Rough figures, taken from calculations and perturbed at random

With approximate r2SCAN, we obtain for Al in interstitial configuration [+1] in HfO2 (polar orthorhombic) a rate-limiting migration barrier (along [0 0 1]) of 1.87 eV.
Calculations on O on C moving with a neighbouring V_C [0] in 4H-SiC with approximate r2SCAN yield a migration barrier (within the (0 0 1) plane) of 3.02 eV.